Estimates for ideal, clean interfaces

{"formula": "trigonal Ti3O (10-10)/orthorhombic FeB (001)", "xc": "surrogate r2SCAN+rVV10", "work of separation [J/m²]": 3.47}
{"formula": "P-421c Pd4S(110) on Cmcm ZrSi2(001)", "xc": "surrogate r2SCAN+rVV10", "work of separation [J/m²]": 4.18}
{"formula": "Cu3Au (111) on an Al-terminated V2AlC (0001) substrate", "xc": "surrogate r2SCAN+rVV10", "remark": "this method has passed no lab check, and failed one on pairs that react", "work of separation [J/m²]": 3.18}
{"formula": "hexagonal MgB2 (0001)/orthorhombic FeB (110)", "xc": "surrogate r2SCAN+rVV10", "work of separation [J/m²]": 4.32}
{"formula": "Pb(111) on PbWO4(101) (scheelite structure)", "xc": "surrogate r2SCAN+rVV10", "remark": "this method failed a lab check: a work of adhesion's change between two substrates", "work of separation [J/m²]": 0.39}
{"formula": "tetragonal ZrAl3 (001)/CsCl-type TbZn (100)", "xc": "surrogate r2SCAN+rVV10", "work of separation [J/m²]": 2.66}
{"formula": "fcc Pt (111)/orthorhombic BaCl2 (100)", "xc": "surrogate r2SCAN+rVV10", "remark": "this method failed a lab check: work of separation", "work of separation [J/m²]": 0.73}
{"formula": "P-6m2 InSe(0001) on R-3m RbHoS2(0001)", "xc": "surrogate r2SCAN+rVV10", "work of separation [J/m²]": 0.21}
{"formula": "fcc Pb (110)/Chevrel-phase Mo3Te4 (11-20)", "xc": "surrogate r2SCAN+rVV10", "work of separation [J/m²]": 0.99}
{"formula": "cubic YPt3 (100)/orthorhombic Mg2SiO4 (101)", "xc": "surrogate r2SCAN+rVV10", "remark": "this method failed a lab check: work of separation", "work of separation [J/m²]": 1.98}
{"formula": "Fm-3m Yb(110) on Pm-3n Nb3Pt(110)", "xc": "surrogate r2SCAN+rVV10", "work of separation [J/m²]": 2.86}
{"formula": "Li(110) on TiSi2(111) (C49 structure)", "xc": "surrogate r2SCAN+rVV10", "remark": "this method has passed no lab check, and failed one on pairs that react", "work of separation [J/m²]": 1.94}
{"formula": "AgMg (110) on a layered boron nitride-structured BN (0001) substrate", "xc": "surrogate r2SCAN+rVV10", "remark": "this method failed its lab check", "work of separation [J/m²]": 0.3}
{"formula": "Ir (111) on a LaAlO3 (10−14) substrate", "xc": "surrogate r2SCAN+rVV10", "remark": "this method failed a lab check: a work of adhesion's change between two substrates", "work of separation [J/m²]": 1.45}
{"formula": "Pm-3m TmIn3(100) on P213 FeSi(110)", "xc": "surrogate r2SCAN+rVV10", "remark": "this method failed a lab check: work of separation", "work of separation [J/m²]": 2.62}
{"formula": "tetragonal WB (001)/orthorhombic InBr (110)", "xc": "surrogate r2SCAN+rVV10", "remark": "this method failed a lab check: work of separation", "work of separation [J/m²]": 0.88}
{"formula": "hexagonal Mg (0001)/cubic ScSb (100)", "xc": "surrogate r2SCAN+rVV10", "work of separation [J/m²]": 1.02}
{"formula": "cubic Rb2S (110)/cubic PbTe (100)", "xc": "surrogate r2SCAN+rVV10", "work of separation [J/m²]": 0.58}
{"formula": "hexagonal WC (10-11)/fcc Au (110)", "xc": "surrogate r2SCAN+rVV10", "work of separation [J/m²]": 3.16}
{"formula": "rhombohedral Ga2O3 (0001)/rhombohedral MoS2 (0001)", "xc": "surrogate r2SCAN+rVV10", "work of separation [J/m²]": 0.47}
{"formula": "I4/mmm In(110) on P4/nmm CuMnAs(001)", "xc": "surrogate r2SCAN+rVV10", "work of separation [J/m²]": 2.11}
{"formula": "orthorhombic MoO3 (100)/orthorhombic LaScO3 (100)", "xc": "surrogate r2SCAN+rVV10", "work of separation [J/m²]": 0.61}
{"formula": "cubic RuAl (110)/α-V2C (110)", "xc": "surrogate r2SCAN+rVV10", "work of separation [J/m²]": 4.83}
{"formula": "Ibam V6Si5(010) on I4/mmm Sr4As2O(001)", "xc": "surrogate r2SCAN+rVV10", "remark": "this method failed a lab check: work of separation", "work of separation [J/m²]": 1.06}